According to ML-r2SCAN, SnP7 in P21/c has a K_0 of 30 GPa. According to ML-r2SCAN, Zn6In6NiAg12Pd2 in P-3m1 has a K_0 of 100 GPa. According to ML-r2SCAN, Ru3PbO8 in #71 has a K_0 of 205 GPa. According to ML-r²SCAN+rVV10, TiNbAs6 in P-1 has a K_0 of 99 GPa. At the ML-r2SCAN level, Lu2Pr2BaO7 in #36 shows a K_0 of 129 GPa. At the ML-r²SCAN+rVV10 level, (C6H16O2N2)(HI2O6)(IO3) in #4 shows a K_0 of 20 GPa. According to ML-r²SCAN+rVV10, Pt2Bi3Ge in P-3m1 has a K_0 of 69 GPa. At the ML-PBEsol level, Ag2Fe9Al7Y6 in #47 shows a K_0 of 102 GPa.